Lu8O11 (P-1, no. 2) by ML-HSE06 hybrid DFT -> estimated energy band gap 1.7 eV
Ge7La7Ni7Si10Ti (Cmcm, no. 63) by ML-r2SCAN meta-GGA -> bulk modulus B_0 109 GPa
HfNi2Ga/CdS(000-1) Schottky junction by ML-r2SCAN with HSE06 band edges (remark: this method failed a lab check) -> Schottky barrier Φ_n 0.4 eV
ZnTe(110) grown on orthorhombic BiVO4(010) by ML-r2SCAN+rVV10 with HSE06 band edges -> valence band step from BiVO4 to ZnTe 2.8 eV
AmI3O9 (P2_1/c, no. 14) by ML-r2SCAN and HSE06 -> static k value 11
HfO4Zr (P2/c, no. 13), H_{i} by ML-HSE06 hybrid DFT (remark: further charges may be stable) -> (-/0) acceptor level above the valence band 4.3 eV
Ag2K2PdSe3(001) slab (P4/nmm, no. 129) by ML-RPBE -> *OOH adsorption energy ΔE from RPBE 3.9 eV
a-HfSiO4 with an AlCo overlayer, with 4.5 interfacial O atoms per nm² by ML-r2SCAN meta-GGA (remark: a learned potential made the glass) -> work of adhesion W_ad for rigid separation 2.0 J/m^2
perovskite-type BCeRh3(111) slab by ML-RPBE -> N adsorption energy (RPBE) -0.5 eV
AsKPdS4 (I4/mcm, no. 140), neutral V_{Pd}, under palladium-rich conditions by ML-r2SCAN+rVV10 -> ΔE_f 2.2 eV
Ca2PI(10-14) with a HfO2(010) (Pbca) overlayer, coincidence cell 4 by ML-r2SCAN+rVV10 (remark: this method failed a lab check) -> work of interfacial separation 1.2 J/m^2
F53Na14Pr13 (P1, no. 1) by ML-r2SCAN0 -> high-frequency dielectric constant 2.2
Fm-3m Au(111) on I41/amd NbBO4(110) by ML-r2SCAN+rVV10 (remark: this method failed a lab check) -> work of interfacial separation 0.5 J/m^2
Ga(010)/1L-SnSe2 by ML-r2SCAN+rVV10 with HSE06 band edges (remark: this method failed a lab check) -> Schottky barrier Φ_n 0.4 eV
a-Zr–Ge–Sb–Se (3 at.% Zr, 11 at.% Ge, 26 at.% Sb and 60 at.% Se) by ML-r2SCAN with HSE06's shift (remark: a learned potential made the glass; this method failed a lab check) -> estimated Tauc optical gap 1.5 eV
O5Y2Zr (Pnma, no. 62), temperature: 300 by ML-r2SCAN meta-GGA -> r2SCAN-BTE orientationally averaged lattice thermal conductivity at 300 K in the isotopically pure limit 6 W/mK
F3La (R-3c, no. 167) by ML-r2SCAN meta-GGA -> effective mass (holes) 4 mₑ
NaO3U (Pnma, no. 62) by ML-r2SCAN meta-GGA -> formation energy -3.1 eV per atom
Al2Co7La2Pd5 (P3m1, no. 156) by ML-r2SCAN meta-GGA -> shear modulus G 41 GPa
K3Li3Tb2Br12 (P21/c), temperature: 300 by ML-r2SCAN+rVV10 -> r2SCAN-BTE orientationally averaged lattice thermal conductivity at 300 K in the isotopically pure limit 0.3 W/mK
Bi2CaSrTi (P2_1/c, no. 14) by ML-r2SCAN+rVV10 -> effective mass (holes) 4 mₑ
Co4(C2O4)(PO4)2·2H2O (P2_1/c, no. 14) by ML-r2SCAN+U+rVV10 -> average electron effective mass 22 mₑ
double-layer Sb4Te3Se3 by ML-r2SCAN+rVV10 (remark: this method failed a lab check) -> interlayer separation energy 0.31 J/m^2
AgMn4Pd5 (Pmmm, no. 47) by ML-r2SCAN meta-GGA -> estimated energy band gap 0.0 eV
In0.5Ga0.5As0.0625Sb0.9375/In0.125Al0.875Sb on GaSb(001) by ML-HSE06 + SOC (remark: this method failed a lab check) -> valence band step from In0.125Al0.875Sb to In0.5Ga0.5As0.0625Sb0.9375 0.4 eV
As2BaO11Ta2 (R-3m, no. 166) by ML-HSE06 hybrid DFT -> high-frequency dielectric constant 3.4
CdCu4S8Si2Zn (P-42m, no. 111) by ML-r2SCAN meta-GGA -> effective mass (holes) 1.1 mₑ
β-In0.25Ga1.75O3/β-AlIn0.25Ga0.75O3 on β-Ga2O3(010) by an ML model of a dielectric-dependent hybrid + SOC (remark: this method failed a lab check) -> valence band step from β-AlIn0.25Ga0.75O3 to β-In0.25Ga1.75O3 0.0 eV
Ba4KO12W2Y (P4/mmm, no. 123) by ML-r2SCAN meta-GGA -> effective mass (holes) 2.6 mₑ
a-Al2O3 with a SnTi overlayer, with 7 interfacial O atoms per nm² by ML-r2SCAN meta-GGA (remark: a learned potential made the glass) -> work of adhesion W_ad for rigid separation 2.4 J/m^2
Sc2SiSe (I41/amd) by ML-r2SCAN+rVV10 -> plasma energy 2.2 eV
amorphous As21Si34S28Te17 by ML-r2SCAN+rVV10 (remark: a learned potential made the glass) -> formation energy per atom (E_form) -0.2 eV per atom